Machine-learning estimates, not calculations

SiC [P63mc], interstitial tantalum diffusion, 4H, charge +3 by estimated r2SCAN → migration barrier 2.05 eV
HfO2, +3 state of Pd_int, monoclinic by surrogate r2SCAN → migration energy 3.56 eV
hafnon, HfSiO4, Cd_i [+2] by surrogate r2SCAN → long-range migration barrier 0.17 eV
CaF2 [Fm-3m], 0 state of Co(i), fluorite-type by estimated r2SCAN → diffusion barrier 1.3 eV